Output of a DFT surrogate for materials that may not exist (not simulated directly)

Crystal	Theory	Remark	n-SBH [eV]
tetragonal RuIn3(100) covered by tetragonal CoPt(001)	ML-r2SCAN+rVV10 with HSE06 band edges	this method failed a lab check	0.20